Estimated by a model fitted to DFT

formula, case, method, remark, charge-state transition level (5+/3+) referenced to the VBM [eV]
m-hafnia, vanadium at an interstitial site neighboring substitutional C on the O site, surrogate DFT-HSE06, shallow levels aren't counted, 1.99